# ML estimates for real and hypothetical materials

W₂Ti₆BaS₄O₂₆ (space group No. 112); ML-r2SCAN+U; predicted volume deformation potential of the minimum direct band gap -0.25 eV
SrP2O4 (space group P1); ML-r2SCAN+U; predicted volume deformation potential of the minimum direct band gap 0.68 eV
TlSr2Cl5 (space group P21/c); ML-r2SCAN+rVV10; predicted volume deformation potential of the minimum direct band gap 1.94 eV
Cd₂Si₃O₈ (space group No. 12); ML-r2SCAN; predicted volume deformation potential of the minimum direct band gap -7.20 eV
GaCo2NiAg5F20 (space group Pmc21); ML-r2SCAN+U; predicted volume deformation potential of the minimum direct band gap 0.56 eV
Ta₂Ni₄O₉ (space group No. 60); ML-r2SCAN+U; predicted volume deformation potential of the minimum direct band gap 0.85 eV
CH3LiN2O (space group P212121); ML-r2SCAN+rVV10; predicted volume deformation potential of the minimum direct band gap -2.54 eV
Tl₄Ni₇As₆O₂₄ (space group No. 8); ML-r2SCAN+U; predicted volume deformation potential of the minimum direct band gap 0.65 eV
Mo₂ZnO₇ (space group No. 205); ML-r2SCAN; predicted volume deformation potential of the minimum direct band gap 0.69 eV
MoMg2Te2Se6 (space group P-1); ML-r2SCAN+rVV10; predicted volume deformation potential of the minimum direct band gap 0.98 eV
Na2AgPS4 (space group P21); ML-r2SCAN; predicted volume deformation potential of the minimum direct band gap 0.62 eV
C₈H₁₂HgAs₂S₂ (space group No. 15); ML-r2SCAN+rVV10; predicted volume deformation potential of the minimum direct band gap 0.91 eV
V₄FeCuO₁₂ (space group No. 5); ML-r2SCAN+U; predicted volume deformation potential of the minimum direct band gap 0.07 eV
Cs₅AuO₅C (space group No. 25); ML-r2SCAN+rVV10; predicted volume deformation potential of the minimum direct band gap -0.64 eV
Pt₂Mo₁₄Hg₃Cd₆Mg₆Se₄₇ (space group No. 119); ML-r2SCAN+rVV10; predicted volume deformation potential of the minimum direct band gap -0.03 eV
RuRb₂Br₆ (space group No. 136); ML-r2SCAN; predicted volume deformation potential of the minimum direct band gap 0.51 eV
AlDyBa₂S₅ (space group No. 36); ML-r2SCAN+rVV10 (remark: 4f levels left out); predicted volume deformation potential of the minimum direct band gap 2.30 eV
BaTi4O8 (space group P-1); ML-r2SCAN+U; predicted volume deformation potential of the minimum direct band gap 2.42 eV
Si₄H₁₀PtClN₂ (space group No. 12); ML-r2SCAN+rVV10; predicted volume deformation potential of the minimum direct band gap 1.35 eV
C₈H₆BrI₃O (space group No. 29); ML-r2SCAN+rVV10; predicted volume deformation potential of the minimum direct band gap 0.94 eV
ZnTe₂ (space group No. 205); ML-r2SCAN; predicted volume deformation potential of the minimum direct band gap 0.83 eV
K₆H₂ClF₃ (space group No. 12); ML-r2SCAN; predicted volume deformation potential of the minimum direct band gap -2.81 eV
TlFeBi₂O₆ (space group No. 146); ML-r2SCAN+U; predicted volume deformation potential of the minimum direct band gap 0.08 eV